Values estimated by a neural network for possibly hypothetical materials (not simulated directly):

We ran ML-r²SCAN on Al4Pd2Au5 [P3m1] and found that its interband ε2 (1.5 eV) is 23.6.

When SrTe (100) [Fm3̄m] deposited on Cu (110) [Fm3̄m], fit 4 is calculated with ML-r²SCAN+rVV10, the shortest distance across is 2.64 Å.

We ran ML-r²SCAN with HSE06 band edges on a C atom occupying an O lattice site (CO) in Dy₂O₃ [C2/m] (optimal growth conditions for forming the defect) (remark: further charges may be stable) and found that its formation energy with Fermi level at valence band top (charge +1) is 0.66 eV.

When ZnPu₂F₁₂ [P1̄] is calculated with ML-r²SCAN+rVV10, the minimum lattice thermal conductivity is 0.615 W/(m K).

When Bi₂OTe₂ [Cmc2₁] is calculated with ML-HSE06, the refractive index is 3.91.

We ran ML-r²SCAN+rVV10 with HSE06 band edges on Fm-3m Au(110) on Pm-3m Sr3BiN(110) (remark: this method failed a lab check) and found that its hole barrier is -0.09 eV.

We ran ML-r²SCAN on S20H14N4O4 [P-1] and found that its r2SCAN gap without the coupling is 2.15 eV.

When As2TiSbO6 [R3] is calculated with ML-r²SCAN+U, the bulk over shear modulus is 1.83.